{"compound": "ThNb9Pt3W3", "space_group": "P4/m", "method": "ML-r²SCAN", "predicted Eg [eV]": 0.0}